Formula  Symmetry  Case  Method  Remark  Result
Cu alloyed with Br (T = 900 K)  -  -  ML-r2SCAN  -  free energy change per solute atom on segregation from the bulk to grain boundaries -1.09 eV
barium gallium iridium oxide (Ba2GaIrO6)  #225  -  ML-r2SCAN  -  predicted band-gap energy 0.00 eV
Sc2CN (01-13) surface  #156  -  an ML model of the study of adsorption in HSE06+D4 (starting from r2SCAN's structures)  -  sulfur adsorption energy E_ads at the HSE06-D4 level -3.27 eV
amorphous HfSiO4 gate dielectric on Ge7Sn  -  -  ML-r2SCAN with hybrid band edges  a learned potential made the glass; this method failed a lab check  conduction-band offset (HfSiO4 minus Ge7Sn) 3.77 eV
1L WSSe (Se side down) on an Ag(110) electrode  -  -  ML-r2SCAN+rVV10 with HSE06 band edges  this method failed a lab check  n-SBH 0.64 eV
lithium bismuth fluoride (LiBiF6)  #148  -  ML-r2SCAN  -  effective mass of holes 13.1 m_0
NiRhAgZn intermetallic  #216  silver–nickel anti-site defect pair, charge: 0  ML-r2SCAN  -  formation energy of a pair of neighbouring anti-site defects -0.26 eV
Be4B6O12Se  #217  -  ML-r2SCAN  -  optical permittivity ε_opt 3.13
melt-quenched amorphous Se-Si-Sr (32 at.% Si and 22 at.% Sr, balance Se)  -  -  ML-r2SCAN+rVV10  a learned potential made the glass  modulus of elasticity 28.4 GPa
melt-quenched amorphous barium silicon strontium oxide (Ba0.6Si0.29Sr0.11O1.29)  -  -  ML-r2SCAN+rVV10  a learned potential made the glass  modulus of elasticity 47.8 GPa
Fr4SeCl2  #65  -  ML-r2SCAN+rVV10  -  G-modulus 3.97 GPa
β-In0.5Al0.5GaO3/β-Ga1.75In0.25O3 interface, pseudomorphic on β-Ga2O3(001)  -  -  an ML model of a dielectric-dependent hybrid + SOC  this method failed a lab check  valence-band offset (β-Al0.5In0.5GaO3 minus β-In0.25Ga1.75O3) 0.21 eV
Ba9Sr3S4O24  #2  -  ML-r2SCAN  -  effective mass of electrons 0.73 m_0
melt-quenched amorphous Te-As (11 at.% As, balance Te)  -  -  ML-HSE06  a learned potential made the glass  predicted band gap excluding tail states 1.12 eV
Fm-3m Na2O(111) on Pm-3m BaSnO3(100)  -  -  ML-r2SCAN+rVV10 with HSE06 band edges  -  valence-band offset (Na2O minus BaSnO3) 0.62 eV
melt-quenched amorphous aluminum silicon lanthanum oxide (Al0.59Si0.25La0.16O1.625)  -  -  ML-r2SCAN  a learned potential made the glass  formation energy per atom -3.19 eV per atom